Compound	Space group	Functional	Remark	Result
Li2Y6N7	R-3	ML-hybrid DFT (HSE06)	-	predicted electronic band gap 0.04 eV
amorphous Ni52Si48 oxynitride with 46% N	-	ML-r2SCAN with HSE06's shift	a learned potential made the glass; this method failed a lab check	predicted optical band gap E_g from the Tauc plot 3.58 eV